Machine-learning estimates, not calculations

tetragonal barium molybdate (112) on a cubic copper niobium sulfide (100) substrate was studied in surrogate r2SCAN+rVV10, where its interface separation energy equals 0.68 J/m². Pm-3m RuAl(110) on R-3 MgPdF6(0001) was studied in surrogate r2SCAN+rVV10 (remark: this method failed a lab check: work of separation), where its interface separation energy equals 3.58 J/m². Within surrogate r2SCAN+rVV10, orthorhombic scandium digermanide (021) on a tetragonal bismuth oxyselenide (103) substrate (remark: this method failed a lab check: work of separation) is found to have an interface separation energy of 1.24 J/m². tantalum nitride (10-10) (P-6m2) on a cubic vanadium dihydride (110) substrate was studied in surrogate r2SCAN+rVV10, where its interface separation energy equals 3.42 J/m². Within surrogate r2SCAN+rVV10, P-31m CdAs2O6(10-11) on I-4 BAsO4(100) is found to have an interface separation energy of 0.29 J/m². Pm-3m PrHg(110) on I4/mmm Bi2O2Se(101) was studied in surrogate r2SCAN+rVV10 (remark: this method failed a lab check: work of separation), where its interface separation energy equals 1.8 J/m². Within surrogate r2SCAN+rVV10, orthorhombic zirconium monosilicide (001) on a L10 NbIr(100) substrate is found to have an interface separation energy of 4.15 J/m². Within surrogate r2SCAN+rVV10, Pnma TiSi(110) on P-3m1 Zr5Te6(11-20) is found to have an interface separation energy of 1.74 J/m².